Surrogate-model predictions

* cubic ZnGa2O4(100) on top of P-AuBr(001): surrogate r2SCAN+rVV10 W_sep 0.35 J m-2
* tetragonal SnO2(100) on top of orthorhombic Ca2Si(001): surrogate r2SCAN+rVV10 W_sep 2.23 J m-2
* Pnma GdAlO3(001) on Pnma GeSe(001): surrogate r2SCAN+rVV10 W_sep 0.61 J m-2
* hexagonal NbSe2(0001) on top of orthorhombic Zr3AlN(001): surrogate r2SCAN+rVV10 W_sep 2.55 J m-2
* tetragonal Ti5Te4(110) on top of tetragonal TiGa3(112): surrogate r2SCAN+rVV10 W_sep 1.28 J m-2
* C2/m Hf2Te(001) on Immm CsS(011): surrogate r2SCAN+rVV10 (remark: this method failed a lab check: work of separation) W_sep 0.41 J m-2
* P63/mmc TlInS2(0001) on Fm-3m BaF2(111): surrogate r2SCAN+rVV10 W_sep 0.19 J m-2
* P63/mmc Ta3AlC2(0001) on P-4m2 Ga2AsP(001) [zincblende (100)]: surrogate r2SCAN+rVV10 (remark: this method failed a lab check: work of separation) W_sep 2.87 J m-2
* Pmmn Cu3Al(100) on Fm-3m Co(110): surrogate r2SCAN+rVV10 W_sep 3.35 J m-2
* hexagonal YCu5(10-10) on top of fcc Al(100): surrogate r2SCAN+rVV10 W_sep 2.68 J m-2
* rhombohedral RbTbS2(10-14) on top of trigonal GeO2(10-10): surrogate r2SCAN+rVV10 W_sep 1.32 J m-2
* pyrochlore Bi2Ir2O7(111) on top of hexagonal NdGa2(0001): surrogate r2SCAN+rVV10 W_sep 4.41 J m-2
* interface between Pd(111) and RuB2(110): surrogate r2SCAN+rVV10 (remark: this method has passed no lab check, and failed one on pairs that react) W_sep 4.22 J m-2
* I41/amd TiO2(101) on Cmc21 Y3GaO6(110): surrogate r2SCAN+rVV10 W_sep 1.31 J m-2
* interface between Ga(010) and Li2O(110): surrogate r2SCAN+rVV10 (remark: this method failed a lab check: a work of adhesion's change between two substrates) W_sep 0.87 J m-2
* fcc Pd(111) on top of hexagonal LiO(0001): surrogate r2SCAN+rVV10 (remark: this method failed a lab check: work of separation) W_sep 1.11 J m-2
* orthorhombic PbCl2(001) on top of zinc-blende AlSb(111)A: surrogate r2SCAN+rVV10 W_sep 0.89 J m-2
* monoclinic ZrTe3(001) on top of orthorhombic NiGe(101): surrogate r2SCAN+rVV10 W_sep 1.24 J m-2
* hcp Os(10-11) on top of hexagonal Tb(0001): surrogate r2SCAN+rVV10 W_sep 4.43 J m-2
* interface between La(111) and zinc blende-type BN(110): surrogate r2SCAN+rVV10 (remark: this method failed its lab check) W_sep 1.77 J m-2
* hexagonal Hf5Ge3(10-10) on top of antiperovskite Ti3AlN(100): surrogate r2SCAN+rVV10 W_sep 3.39 J m-2
* Fd-3m LaMg2(111) on Pnma SnSe(100): surrogate r2SCAN+rVV10 (remark: this method failed a lab check: work of separation) W_sep 1.4 J m-2
* D0a TaNi3(010) on top of ε-Cu15Si4(100): surrogate r2SCAN+rVV10 W_sep 4.29 J m-2
* cubic Pd3Sn(100) on top of cubic InP(100): surrogate r2SCAN+rVV10 (remark: this method failed a lab check: work of separation) W_sep 3.16 J m-2